Neural-network predictions for materials that may not exist (not simulated directly).

ML-r2SCAN predicts that LaIr2AlSn (space group P4/nmm) has a reflection dip wavelength λ_dip of 642 nm.
ML-r2SCAN gives SrTiIrB2 (space group I-4m2) a reflection dip wavelength λ_dip of 503 nm.